{"formula": "Ba8Cd3H2Se3S7", "sg": "#8", "xc": "ML-DFT-r2SCAN", "electronic permittivity by r2SCAN": 4.91}
{"formula": "Ag4B2PbS2O5", "sg": "Cmc21", "xc": "ML-DFT-r2SCAN", "electronic permittivity by r2SCAN": 5.72}
{"formula": "potassium scandium fluoride (KScF4)", "sg": "#63", "xc": "ML-DFT-r2SCAN", "electronic permittivity by r2SCAN": 2.05}
{"formula": "C10H4I2", "sg": "#14", "xc": "ML-r²SCAN and r²SCAN+rVV10", "electronic permittivity": 3.82}
{"formula": "potassium cobalt fluoride (K2CoF5)", "sg": "#123", "xc": "ML-DFT-HSE06", "electronic permittivity": 2.07}
{"formula": "lutetium bismuth sulfide (LuBiS3)", "sg": "#62", "xc": "ML-HSE06, on the structure from r²SCAN+rVV10", "electronic permittivity in HSE06": 7.81}
{"formula": "Li2NaLuCl6", "sg": "Fm-3m", "xc": "ML-DFT-r2SCAN", "electronic permittivity by r2SCAN": 2.75}
{"formula": "Li2LaUCr2O12", "sg": "#82", "xc": "ML-DFT-r2SCAN", "electronic permittivity": 3.95}
{"formula": "AcSbS3", "sg": "#14", "xc": "ML-r²SCANh", "electronic permittivity": 6.13}
{"formula": "NH4LiPO3F", "sg": "#14", "xc": "ML-DFT-HSE06", "electronic permittivity": 2.23}
{"formula": "BaCuAs2O7", "sg": "#14", "xc": "ML-r²SCAN and HSE06", "electronic permittivity": 3.04}
{"formula": "barium scandium nitride (Ba3Sc2N4)", "sg": "#52", "xc": "ML-DFT-HSE06", "electronic permittivity": 6.01}
{"formula": "LaMg3InS5O13", "sg": "P21/c", "xc": "ML-DFT-HSE06", "electronic permittivity": 3.14}
{"formula": "neodymium bismuth ruthenium oxide (NdBiRu2O7)", "sg": "#74", "xc": "ML-DFT-HSE06", "electronic permittivity": 7.77}
{"formula": "La2OS2", "sg": "Pnma", "xc": "ML-DFT-r2SCAN", "electronic permittivity by r2SCAN": 5.53}
{"formula": "CsK3Tb4PdPt3O12", "sg": "#12", "xc": "ML-DFT-HSE06", "electronic permittivity": 4.44}
{"formula": "CoCO3", "sg": "#62", "xc": "ML-DFT-HSE06", "electronic permittivity": 3.24}
{"formula": "La2AgPO2", "sg": "#12", "xc": "ML-DFT-r2SCAN", "electronic permittivity by r2SCAN": 8.2}
{"formula": "ordered Hf0.75Ti0.25O2", "sg": "#1", "xc": "ML-HSE06, on the structure from r²SCAN", "electronic permittivity in HSE06": 4.71}
{"formula": "K12Ti4In3Bi9S32", "sg": "#166", "xc": "ML-DFT-r2SCAN", "electronic permittivity by r2SCAN": 7.21}
{"formula": "La3BS6", "sg": "#36", "xc": "ML-DFT-r2SCAN", "electronic permittivity by r2SCAN": 5.84}
{"formula": "BaSc2Si2O8", "sg": "#15", "xc": "ML-DFT-r2SCAN", "electronic permittivity": 3.26}
{"formula": "lanthanum gold sulfide (LaAuS2)", "sg": "#57", "xc": "ML-DFT-r2SCAN", "electronic permittivity by r2SCAN": 8.1}
{"formula": "cesium thorium chloride (Cs2ThCl6)", "sg": "#225", "xc": "ML-DFT-HSE06", "electronic permittivity": 2.70}